Output of a DFT surrogate for materials that may not exist:

When a magnesium-on-gallium antisite in tetragonal MgGa2HfN4 (#121) is calculated with ML-r2SCAN with HSE06 band edges (remark: further charges may be stable), the transition level above valence band (0/-1) is 0.5 eV. When amorphous Hf12S76Te12 is calculated with ML-r2SCAN+rVV10 (remark: a learned potential made the glass), the density is 3.7 g/cm³. When orthorhombic PrMg4In2 (#58) is calculated with ML-r²SCAN, the shear modulus is 27 GPa. When an OsB2/Si (110) Schottky junction, with Pt segregation is calculated with ML-r²SCAN, the interface energy is 0.7 J/m². When 2L-ScI3 is calculated with ML-r2SCAN+rVV10 (remark: this method failed a lab check), the work of separation is 0.19 J/m². We ran ML-r2SCAN+rVV10 on monoclinic AgBiTeSe (#9) (temperature: 300 K) and found that its isotopically pure lattice thermal conductivity is 0.5 W/(m K). We ran ML-r²SCAN on tetragonal PuAlGe2 (#123) and found that its shear modulus is 56 GPa. We ran ML-RPBE on monoclinic YSc2Al (1 1 1) (#6) and found that its work function is 3.3 eV. When ScGaCu2Sn2 (P3m1) is calculated with ML-r²SCAN, the plasma frequency is 3.3 eV. We ran ML-r²SCAN on glassy Ti0.32Ta0.29Sb0.2Se0.19 (remark: a learned potential made the glass) and found that its static dielectric constant is 20. We ran ML-r2SCAN+rVV10 on the CdP2 (110)/Mo (110) interface (remark: this method failed a lab check) and found that its work of separation is 2.5 J/m². We ran ML-r²SCAN on AgAsCr4Se8 (P41) (remark: without LO-TO splitting) and found that its highest zone-center phonon frequency is 283 cm-1. When TlPbAs3S6 (Fdd2) is calculated with ML-r²SCAN, the bulk modulus is 17 GPa. When NaI (100) grown on FeSi (100) is calculated with ML-r2SCAN+rVV10 with HSE06 band edges, the valence offset (film less substrate) is -1.8 eV. When orthorhombic CsLuMnO3 (#63) is calculated with ML-r2SCAN+U (remark: without LO-TO splitting), the highest zone-center phonon frequency is 622 cm-1. We ran ML-HSE06 + SOC on a CdSe/Cd0.375Mg0.625Se heterostructure, (001) orientation, at the in-plane lattice constant of MgS0.3125Te0.6875 (remark: this method failed a lab check) and found that its hole barrier from the first layer into the second is 0.4 eV.